Estimates for ideal, clean interfaces

When BaAg₂(112) (Imma) on top of SrBiO₃(101̄) (P2₁/c) is calculated with surrogate r2SCAN+rVV10 (remark: this method failed a lab check: work of separation), the work of separation is 2.1 J/m².
When ruthenium dioxide (100) (P4₂/mnm) on top of tin sesquisulfide (101) (Pnma) is calculated with surrogate r2SCAN+rVV10 (remark: this method failed a lab check: work of separation), the work of separation is 0.4 J/m².
When a magnesium(0001)/yttrium hexaboride (111) (calcium hexaboride type) stack is calculated with surrogate r2SCAN+rVV10 (remark: this method has passed no lab check, and failed one on pairs that react), the work of separation is 1.2 J/m².
We ran surrogate r2SCAN+rVV10 on C2/m TaSb2(10-1) on R-3m Bi4Se3(0001) and found that its work of separation is 0.5 J/m².
We ran surrogate r2SCAN+rVV10 on P-31c Ti6O(0001) on I4/mmm In(101) and found that its work of separation is 2.8 J/m².
When Im-3m W(100) on Pm-3m TmAu(100) is calculated with surrogate r2SCAN+rVV10, the work of separation is 3.7 J/m².
When molybdenum disilicide (001) (I4/mmm) on top of tantalum nitride (112̄0) (P6̄m2) is calculated with surrogate r2SCAN+rVV10, the work of separation is 3.3 J/m².
We ran surrogate r2SCAN+rVV10 on indium monoselenide (0001) (R3m) on top of beryllium sulfide (111)B (F4̄3m) and found that its work of separation is 0.4 J/m².
When a calcium(001)/PdCoO₂(011̄1) (delafossite type) stack is calculated with surrogate r2SCAN+rVV10 (remark: this method has passed no lab check, and failed one on pairs that react), the work of separation is 3.3 J/m².
When chromium tetraboride (100) (Pnnm) on top of platinum(100) (Fm3̄m) is calculated with surrogate r2SCAN+rVV10, the work of separation is 5.2 J/m².
We ran surrogate r2SCAN+rVV10 on P-3m1 Ag2F(01-11) on Fm-3m NaI(110) (remark: this method failed a lab check: work of separation) and found that its work of separation is 0.9 J/m².
When tantalum triselenide (101̄) (P2₁/m) on top of PtTe(0001) (R3̄m) is calculated with surrogate r2SCAN+rVV10, the work of separation is 0.3 J/m².